Surrogate-model predictions

When MgB2 (10-10) (P6/mmm) covered by TaAs (103) (I4_1md) is calculated with estimated r²SCAN+rVV10, the work of separation is 2.32 J/m2.
We ran estimated r²SCAN+rVV10 on R-3m CdCl2(0001) on Pnma Ca2GeO4(100) and found that its work of separation is 0.28 J/m2.